Output of a DFT surrogate for real and hypothetical materials (not first-principles results)

We ran ML-hybrid DFT (HSE06) on RbTl(OH)2 [I4/m, No. 87] and found that its predicted Eg (direct) is 3.58 eV.
When Ta3NbGe2O14 [P-1] is calculated with ML-r2SCAN+rVV10, the predicted Eg (direct) is 3.28 eV.
When AlGa3Si2C5 [P2/m, No. 10] is calculated with ML-hybrid DFT (HSE06), the predicted Eg (direct) is 2.34 eV.
We ran ML-hybrid DFT (HSE06) on Ca3Si2Se6 [P-31c, No. 163] and found that its predicted Eg (direct) is 3.27 eV.
We ran ML-r2SCAN+rVV10 on KCaInBr6 [P-31c, No. 163] and found that its predicted Eg (direct) is 3.46 eV.
We ran ML-hybrid DFT (HSE06) on Ba4Ga2Ge2RuO13 [C2, No. 5] and found that its predicted Eg (direct) is 2.33 eV.
We ran ML-hybrid DFT (HSE06) on Ba3Ir2O9 [R-3c, No. 167] and found that its predicted Eg (direct) is 2.38 eV.
When SrZr4N6 [Cmcm, No. 63] is calculated with ML-DFT (r2SCAN), the predicted Eg (direct) is 0.96 eV.
When MnNbAsO6 [P42nm, No. 102] is calculated with ML-r2SCAN+U, the predicted Eg (direct) is 1.33 eV.
We ran ML-hybrid DFT (HSE06) on OsOF2 [Pca21, No. 29] and found that its predicted Eg (direct) is 1.83 eV.
When MgHfF6 [R-3] is calculated with ML-DFT (r2SCAN), the predicted Eg (direct) is 8.26 eV.
We ran ML-DFT (r2SCAN) on Ag5SiO4 [P21/c, No. 14] and found that its predicted Eg (direct) is 0.80 eV.
When MgMoP2 [P63mc] is calculated with ML-r2SCANh, the predicted Eg (direct) is 1.53 eV.
We ran ML-r2SCAN+rVV10 on GaBi3O4Cl4 [Amm2, No. 38] and found that its predicted Eg (direct) is 3.30 eV.
When PtGaCrSe4 [Pbca, No. 61] is calculated with ML-r2SCAN+rVV10, the predicted Eg (direct) is 0.59 eV.
When KNa2LiSc4O8 [R3m, No. 160] is calculated with ML-hybrid DFT (HSE06), the predicted Eg (direct) is 5.69 eV.
We ran ML-r2SCAN+rVV10 on C17H12Cl2P4O2Se [P-1, No. 2] and found that its predicted Eg (direct) is 2.94 eV.
We ran ML-hybrid DFT (HSE06) on Cs2Hg3SnN4 [C222, No. 21] and found that its predicted Eg (direct) is 1.66 eV.
We ran ML-r2SCAN+rVV10 on C10H8Cl2N2Pd [C2/c, No. 15] and found that its predicted Eg (direct) is 2.15 eV.
When Bi22I18Ag4N4Sb8 [P-1, No. 2] is calculated with ML-r2SCAN+rVV10, the predicted Eg (direct) is 0.72 eV.
When Rb3AlF6 [Pn-3, No. 201] is calculated with ML-hybrid DFT (HSE06), the predicted Eg (direct) is 8.48 eV.
When BeGa2C2 [P-3m1, No. 164] is calculated with ML-DFT (r2SCAN), the predicted Eg (direct) is 1.68 eV.
When Ti2Si2O7 [Cmcm, No. 63] is calculated with ML-r2SCAN+U, the predicted Eg (direct) is 1.83 eV.
We ran ML-r2SCAN+U on Ra2MnSi2O7 [P-421m, No. 113] and found that its predicted Eg (direct) is 3.35 eV.
We ran ML-hybrid DFT (HSE06) on LaBa2SbO6 [Fm-3m] and found that its predicted Eg (direct) is 5.82 eV.
When K2Ta3Cl9 [C2/m, No. 12] is calculated with ML-HSEsol, the predicted Eg (direct) is 1.79 eV.
When Cr2(TeO4)3 [R-3, No. 148] is calculated with ML-r2SCAN+U, the predicted Eg (direct) is 2.02 eV.
We ran ML-hybrid DFT (HSE06) on Gd2VO4(AsO4) [I-4m2, No. 119] and found that its predicted Eg (direct) is 5.05 eV.
When SnScF7 [P21/c, No. 14] is calculated with ML-DFT (r2SCAN), the predicted Eg (direct) is 6.10 eV.
We ran ML-hybrid DFT (HSE06) on Na2PtO3 [Fddd, No. 70] and found that its predicted Eg (direct) is 3.48 eV.
We ran ML-hybrid DFT (HSE06) on MgNi(GaH4)4 [Ccc2, No. 37] and found that its predicted Eg (direct) is 4.14 eV.
When La4Si4O5N6 [P213] is calculated with ML-DFT (PBEsol), the predicted Eg (direct) is 3.24 eV.